{"compound": "CaNi4B4", "space_group": "I4/m", "method": "ML-r2SCAN", "R at λ = 550 nm [%]": 53.0}
{"compound": "ThZr5C3N3", "space_group": "P21/m", "method": "ML-r2SCAN", "R at λ = 550 nm [%]": 23.7}